Machine-learning estimates, not calculations

At the estimated r²SCAN+rVV10 level, P4/mbm RbAlF4(100) on P-3m1 MgAl2C2(10-11) shows a work of separation per unit area of 0.69 J/m².
According to estimated r²SCAN+rVV10, the rhombohedral PdCoO₂(0001)/hexagonal AuSn(0001) interface has a work of separation per unit area of 3.36 J/m².
According to estimated r²SCAN+rVV10, the cubic V₃Si(110)/tetragonal FePd(101) interface has a work of separation per unit area of 3.91 J/m².
According to estimated r²SCAN+rVV10, the cubic SrHg(110)/monoclinic Pd₇Se₂(100) interface has a work of separation per unit area of 2.4 J/m².